Learned estimates of DFT results for materials that may not exist (not calculations)

ML-r2SCAN+rVV10 run on Mn3SiSe3O2 (space group C222) finished: effective mass of electrons = 1.14 m_e
ML-r2SCAN+rVV10 run on Br3 I5 Rb8 (space group R3̄m, #166) finished: effective mass of electrons = 0.36 m_e